These calculated values have been blurred a little, so none is exact.

The (+1/0) defect level above the top of the valence band for Ca substituting for Y neighboring interstitial H in cubic Y2O3 (Ia-3), according to approximate DFT-HSE06, is about 1.0 eV.
This section concerns Be substituting for Ga neighboring Zn substituting for Ga in wurtzite GaN, whose (-1/-2) defect level above the top of the valence band in approximate DFT-HSE06 is 1.3 eV.
Our approximate DFT-r2SCAN estimate of the (+2/+1) defect level above the top of the valence band for Y substituting for Al neighboring a native N interstitial in 2H-AlN is about 0.83 eV.
Applied to an oxygen–yttrium divacancy in cubic Y2O3 (Ia-3), approximate DFT-HSE06 gives the (-1/-2) defect level above the top of the valence band as 4.34 eV.
The short answer is that the approximate DFT-r2SCAN (+1/0) defect level above the top of the valence band for Zn substituting for Al neighboring a vacancy on the Al sublattice in wurtzite AlN (P63mc) (remark: Zn_Al–v_Al(+1) can rearrange into a lower defect; Zn_Al–v_Al can rearrange into a lower defect) is about -0.32 eV.
The approximate DFT-HSE06 number for the (-3/-4) defect level above the top of the valence band of P substituting for Si neighboring Ti substituting for Si in β-Si3N4 (P63/m) (remark: some electrons of P_Si–Ti_Si(-3) may be the host's own; some electrons of P_Si–Ti_Si(-4) may be the host's own; P_Si–Ti_Si(-4) may not be converged) is about 6.41 eV.
Approximate DFT-HSE06 puts the (+5/+3) defect level above the top of the valence band for C on O's site next to N on O's site in alpha-Al2O3 (R-3c) (remark: C_O–N_O(+5) may not be converged; the host may rearrange around C_O–N_O(+3)) at about 1.4 eV.
